Estimates, from a fitted model

Columns: ML-estimated melting temperature T_m [kelvins]; ML-estimated highest phonon frequency [cm⁻¹]
NiNaGeH4F11 = 590, 1800
Cs2.95Rb0.05TbF6 = 1200, 420
FeZrSb = 1700, 260
Fe0.96Co2.04O4 = 1800, 660
NiTm4Eu2Rb2O10 = 2000, 610
Rb9BiTe6 = 1000, 140
FPb = 720, 210
BiLi3Cl6 = 670, 350
Ga10CuO16 = 1800, 790
Yb2Sr = 1000, 110
SmGe2Cl11 = 460, 420
gadolinium monoxide = 2800, 290
Ag2In2Te3Se = 1000, 200
Nd4Rb9TeBr18Cl = 950, 190
Ag3Re4O14 = 820, 930
CdBa2F6 = 1400, 420
Al3Zr5 = 1900, 370
Ba2Cu9Mo3P4O30 = 1300, 1200
Ga3NaO5 = 1600, 810
GdIr = 2000, 160
ReSc3S8 = 1500, 420
InNi2Pt2 = 1500, 230
rhodium(III) bromide = 730, 250
potassium metagermanate = 1300, 790